Surrogate-model predictions

## fluorite-type BaF₂(111) with a Co(0001) overlayer
estimated r2SCAN+rVV10 results
remark: this method failed a lab check: a work of adhesion's change between two substrates
reversible work per unit area to separate the interface into two free surfaces: 0.51 J/m^2

## LiPd(101̄0)/LaOF(001) junction
estimated r2SCAN+rVV10 results
remark: this method failed a lab check: work of separation
work per unit area to separate the interface into two free surfaces: 1.1 J/m^2

## C2/m NbAs2(20-1) on P43212 ZnP2(001)
estimated r2SCAN+rVV10 results
remark: this method failed a lab check: work of separation
work per unit area to separate the interface into two free surfaces: 0.97 J/m^2

## AuSn(0001)/WSe₂(0001) junction
estimated r2SCAN+rVV10 results
remark: this method failed a lab check: work of separation
work per unit area to separate the interface into two free surfaces: 0.49 J/m^2

## NbSe₂(0001)/PtS(101) junction
estimated r2SCAN+rVV10 results
remark: this method failed a lab check: work of separation
work per unit area to separate the interface into two free surfaces: 0.47 J/m^2

## I-4 ZnAl2Te4(100) on F-43m InAs(100)
estimated r2SCAN+rVV10 results
work per unit area to separate the interface into two free surfaces: 0.9 J/m^2

## Rb₂S(110)/CaTiO₃(010) junction
estimated r2SCAN+rVV10 results
work per unit area to separate the interface into two free surfaces: 0.62 J/m^2

## P63/mmc WB2(0001) on Pm-3m YZn(111)
estimated r2SCAN+rVV10 results
work per unit area to separate the interface into two free surfaces: 3.7 J/m^2

## Pb(100)/Mo₃Te₄(011̄2) junction
estimated r2SCAN+rVV10 results
work per unit area to separate the interface into two free surfaces: 0.56 J/m^2

## NbSe₂(0001)/Rb₂PtCl₆(111) junction
estimated r2SCAN+rVV10 results
remark: this method failed a lab check: work of separation
work per unit area to separate the interface into two free surfaces: 0.27 J/m^2

## ZnSiAs₂(100)/cubic C(100) junction
estimated r2SCAN+rVV10 results
work per unit area to separate the interface into two free surfaces: 2.61 J/m^2

## P63/mmc AlTi4N3(0001) on I-42d CuPN2(100)
estimated r2SCAN+rVV10 results
remark: this method failed a lab check: work of separation
work per unit area to separate the interface into two free surfaces: 3.97 J/m^2

## NbRh₃(110)/tetragonal BaTiO₃(110) junction
estimated r2SCAN+rVV10 results
remark: this method failed a lab check: work of separation
work per unit area to separate the interface into two free surfaces: 2.27 J/m^2

## Nb₃Te(110)/Mo₂GaC(0001) junction
estimated r2SCAN+rVV10 results
work per unit area to separate the interface into two free surfaces: 4.92 J/m^2

## Im-3m Nb(100) on I4/mmm In(110)
estimated r2SCAN+rVV10 results
work per unit area to separate the interface into two free surfaces: 3.09 J/m^2

## I4/mcm Zr2Ni(211) on Pm-3m MgAg(100)
estimated r2SCAN+rVV10 results
work per unit area to separate the interface into two free surfaces: 2.57 J/m^2